Neural-network predictions for materials that may not exist.

| crystal | space group | case | theory | remark | result |
|---|---|---|---|---|---|
| Li5TaO5 | C2/m | N on O's site, in the growth that favours it most | ML-r2SCAN with HSE06 band edges | further charges may be stable | E_form (E_F at midgap) 1.02 eV |
| Li18CeNp2P3S9 | C2 | Al-for-Ce substitution | an ML model of the study of a defect (r2SCAN, against HSE06's band edges) | further charges may be stable | mid-gap defect formation energy in the most favourable chemical-potential limit 1.68 eV |
| WMoSe2S2 | P-6m2 | Cr-for-W substitution, in the growth limit that most favours this defect | ML-r2SCAN+rVV10 with HSE06 band edges | further charges may be stable | E_form (E_F at midgap) 0.99 eV |
| Ca2HgN2 | I4/mmm | H interstitial defect, in the growth limit that most favours this defect | ML-r2SCAN with HSE06 band edges | further charges may be stable | E_form (E_F at midgap) 0.42 eV |
| SrCaZn2As3 | C2/m | Mg interstitial defect | an ML model of the study of a defect (r2SCAN, against HSE06's band edges) | further charges may be stable | mid-gap defect formation energy in the most favourable chemical-potential limit 2.38 eV |
| Sr3In2P4 | Pbca | Sr vacancy, in the growth that favours it most | ML-r2SCAN+rVV10 with HSE06 band edges | further charges may be stable | E_form (E_F at midgap) 1.71 eV |
| InSb | P63mc | vanadium-for-In substitution | an ML model of the study of a defect (r2SCAN+rVV10, against HSE06's band edges) | further charges may be stable | mid-gap defect formation energy in the most favourable chemical-potential limit 1.27 eV |
| Zn3BeTe4 | P-43m | interstitial H, in the growth that favours it most | ML-r2SCAN+rVV10 with HSE06 band edges | further charges may be stable | E_form (E_F at midgap) 1.63 eV |